Task: estimate the ML-r2SCAN+U+rVV10 result for CoZn3Sb8S4O28 (P21/c, #14).
Answer: effective mass of electrons along the crystallographic c axis 3.6 m0

Q: What does ML-r2SCAN+rVV10 give for TaAg3Se2S2 (Cmm2, #35)?
A: The effective mass of electrons along the crystallographic c axis is 0.80 m0.

Task: estimate the ML-r²SCAN result for AlGeO3 (C2/m, #12).
Answer: effective mass of electrons along the crystallographic c axis 0.53 m0

Task: estimate the ML-r2SCAN+rVV10 result for C10H14Cl4 (Pnnm, #58).
Answer: effective mass of electrons along the crystallographic c axis 2.12 m0

Task: estimate the ML-r2SCAN+rVV10 result for YScTe4Pb (P-1).
Answer: effective mass of electrons along the crystallographic c axis 0.74 m0

Q: What does ML-r2SCAN+U give for ZnSnF4 (I41md)?
A: The effective mass of electrons along the crystallographic c axis is 1.08 m0.

Task: estimate the ML-r²SCAN result for Sn2ZnCdGeTe5 (C2/c, #15).
Answer: effective mass of electrons along the crystallographic c axis 0.234 m0

Task: estimate the ML-r²SCAN result for CrCaSr2N4 (Pmmn, #59).
Answer: effective mass of electrons along the crystallographic c axis 2.05 m0

Task: estimate the ML-r²SCAN result for Ba2SiS4 (Pnma).
Answer: effective mass of electrons along the crystallographic c axis 0.96 m0

Q: What does ML-r2SCAN+rVV10 give for Y2Rb2SeTe3 (P-1, #2)?
A: The effective mass of electrons along the crystallographic c axis is 0.69 m0.

Task: estimate the ML-r²SCAN result for Ag2HfV2O8 (P-3, #147).
Answer: effective mass of electrons along the crystallographic c axis 4.2 m0

Task: estimate the ML-r²SCAN result for PbNaRb2OF5 (I4mm, #107).
Answer: effective mass of electrons along the crystallographic c axis 0.68 m0